Output of a DFT surrogate for possibly hypothetical materials (not calculations).

| Compound | Theory | Remark | Elastic modulus [GPa] |
|---|---|---|---|
| amorphous Ge13Se48S39 | ML-r2SCAN+rVV10 | a learned potential made the glass | 11 |
| glassy C61H22Sn17 (density 2.675 g/cm³) | ML-r2SCAN+rVV10 | a learned potential made the glass | 232 |
| melt-quenched amorphous Co48Ni27Ta16B9 | ML-DFT-r2SCAN | a learned potential made the glass; the modulus is about 15% above a fully relaxed glass's | 159 |
| glassy Ga62N38 | ML-DFT-r2SCAN | a learned potential made the glass; the modulus is about 15% above a fully relaxed glass's | 115 |
| amorphous Si48Al39H13 oxide | ML-r2SCAN+rVV10 | a learned potential made the glass | 81 |
| amorphous In19Te66S15 | ML-r2SCAN+rVV10 | a learned potential made the glass | 23 |
| amorphous Zr54W22Al15Ba9 oxide | ML-r2SCAN+rVV10 | a learned potential made the glass | 90 |
| amorphous Si93Sr7 oxynitride with 34% N | ML-r2SCAN+rVV10 | a learned potential made the glass | 115 |
| glassy PbO-TeO2-Ga2O3 (molar ratio 48.6:38.4:13) | ML-r2SCAN+rVV10 | a learned potential made the glass | 36 |
| melt-quenched amorphous W58Ti42 | ML-DFT-r2SCAN | a learned potential made the glass; the modulus is about 15% above a fully relaxed glass's | 146 |
| glassy Ge47Se40Si13 | ML-r2SCAN+rVV10 | a learned potential made the glass | 42 |
| glassy MgO-HfO2-Al2O3 (molar ratio 60:34.7:5.3) | ML-r2SCAN+rVV10 | a learned potential made the glass | 138 |
| amorphous Fe56Co22B22 | ML-DFT-r2SCAN | a learned potential made the glass; the modulus is about 15% above a fully relaxed glass's | 182 |
| amorphous Si51Ge32Zn17 oxide | ML-r2SCAN+rVV10 | a learned potential made the glass | 57 |
| glassy B0.45Si0.38Hf0.17O1.47N0.2 | ML-r2SCAN+rVV10 | a learned potential made the glass | 65 |
| glassy Te71Si21In8 | ML-r2SCAN+rVV10 | a learned potential made the glass | 18 |